Estimated by a model fitted to DFT

* Cu2SnTe3 (010) on top of InGaO3 (0001): estimated r²SCAN+rVV10 (remark: this method failed a lab check: work of separation) work per unit area to separate the interface into two free surfaces 0.8 J/m2
* CuS2 (110) on top of ZnGa2O4 (110): estimated r²SCAN+rVV10 (remark: this method failed a lab check: work of separation) work per unit area to separate the interface into two free surfaces 1.2 J/m2
* HfRu (100) on top of V3Ge (110): estimated r²SCAN+rVV10 work per unit area to separate the interface into two free surfaces 5.4 J/m2
* NdZn (100) on top of Sb2Te2Se (0001): estimated r²SCAN+rVV10 (remark: this method failed a lab check: work of separation) work per unit area to separate the interface into two free surfaces 1.9 J/m2
* Im-3m Mo(110) on F-43m LiZnP(110): estimated r²SCAN+rVV10 (remark: this method failed a lab check: work of separation) work per unit area to separate the interface into two free surfaces 2.6 J/m2
* Hf3Al3C5 (0001) on top of PtTe2 (0001): estimated r²SCAN+rVV10 work per unit area to separate the interface into two free surfaces 1.5 J/m2
* ThRh3 (100) on top of Ta4N5 (100): estimated r²SCAN+rVV10 work per unit area to separate the interface into two free surfaces 4 J/m2
* Pd7Se2 (001) on top of YTaO4 (001): estimated r²SCAN+rVV10 (remark: this method failed a lab check: work of separation) work per unit area to separate the interface into two free surfaces 0.8 J/m2
* NdCd (111) on top of HfN (100): estimated r²SCAN+rVV10 work per unit area to separate the interface into two free surfaces 1.7 J/m2
* ZrTe3 (001) on top of TiSi2 (111) (Fddd): estimated r²SCAN+rVV10 work per unit area to separate the interface into two free surfaces 0.6 J/m2
* interface between Co (0001) and TaC (110): estimated r²SCAN+rVV10 (remark: this method has passed no lab check, and failed one on pairs that react) reversible work per unit area to separate the interface into two free surfaces 4.5 J/m2
* Ta(110) on LaGaO3(010) (orthorhombic perovskite structure): estimated r²SCAN+rVV10 (remark: this method failed a lab check: a work of adhesion's change between two substrates) reversible work per unit area to separate the interface into two free surfaces 3.5 J/m2